Estimates for ideal, clean interfaces

| Formula | Theory | Remark | Work of separation [J/m²] |
|---|---|---|---|
| ZrGe2 (010) on ThIr5 (0001) | estimated r2SCAN+rVV10 | - | 4.58 |
| Pm-3m SrTl(111) on C2/m NbTe2(20-1) | estimated r2SCAN+rVV10 | - | 1.2 |
| hexagonal Co (10-11) on NbC (100) | estimated r2SCAN+rVV10 | - | 3.27 |
| I4/mmm ZrH2(101) on P63/mmc Zr(0001) | estimated r2SCAN+rVV10 | - | 2.78 |
| Pm-3m VIr3(110) on P-3m1 Ag2F(10-10) | estimated r2SCAN+rVV10 | - | 2.52 |
| AgMg (110)/Pd2Si (0001) | estimated r2SCAN+rVV10 | this method has passed no lab check, and failed one on pairs that react | 2.4 |
| Ca (111) on CsCuO (010) | estimated r2SCAN+rVV10 | this method failed a lab check: work of separation | 0.64 |
| LaScO3 (001) on BaO (100) | estimated r2SCAN+rVV10 | - | 0.71 |
| Ba4Sb2O (001) on SnSb2Te4 (0001) | estimated r2SCAN+rVV10 | - | 0.51 |
| TaNi2 (001) on Ta3B2 (100) | estimated r2SCAN+rVV10 | - | 5.57 |
| YZn (100) on NdS2 (100) | estimated r2SCAN+rVV10 | this method failed a lab check: work of separation | 1.96 |
| Fm-3m Ni(110) on P3221 SiO2(10-11) | estimated r2SCAN+rVV10 | this method failed a lab check: work of separation | 2.35 |
| TaN (11-20) [P-6m2] on Al (110) | estimated r2SCAN+rVV10 | - | 3.48 |
| LaMg (110) on CoAl (100) | estimated r2SCAN+rVV10 | - | 3.94 |
| V (110)/Mo2C (110) | estimated r2SCAN+rVV10 | this method has passed no lab check, and failed one on pairs that react | 5.04 |
| Mo3Te4 (01-12) on SiO2 (100) [P41212] | estimated r2SCAN+rVV10 | this method failed a lab check: work of separation | 1.31 |
| ScPd3 (111) on YP (100) | estimated r2SCAN+rVV10 | - | 2.07 |
| Ba3SnO (110) on MgTiO3 (01-12) | estimated r2SCAN+rVV10 | this method failed a lab check: work of separation | 0.86 |
| Pd2B (010) on Sn (101) | estimated r2SCAN+rVV10 | - | 2.14 |
| Pm-3n Nb3Ge(100) on I41md NbAs(103) | estimated r2SCAN+rVV10 | - | 2.91 |
| RhSi (100) on TbTe (100) | estimated r2SCAN+rVV10 | - | 1.61 |
| TaIr3 (100) on LuRh2 (100) | estimated r2SCAN+rVV10 | - | 5.21 |
| K (100) on Ni (100) | estimated r2SCAN+rVV10 | - | 1.17 |
| P4/nmm SnO(001) on Pm-3m CsBr(100) | estimated r2SCAN+rVV10 | - | 0.14 |
| CuAu (001) on Hf3Si2 (110) | estimated r2SCAN+rVV10 | - | 4.34 |
| Pm-3m NdCd(100) on Cmcm VB(001) | estimated r2SCAN+rVV10 | - | 3.44 |
| AlN (0001)A on tetragonal HfO2 (101) | estimated r2SCAN+rVV10 | - | 2.43 |
| RbLaS2 (0001) on tetragonal PbTiO3 (100) | estimated r2SCAN+rVV10 | - | 0.37 |
| Pt (110) on SrNbO3 (010) | estimated r2SCAN+rVV10 | - | 3.06 |
| HfRu (111) on Sc5Si3 (0001) | estimated r2SCAN+rVV10 | - | 4.65 |
| Nb (110) on PbF4 (001) | estimated r2SCAN+rVV10 | this method failed a lab check: work of separation | 7.23 |
| ilmenite-type CaSnO3 (10-14) on WO3 (001) | estimated r2SCAN+rVV10 | - | 0.76 |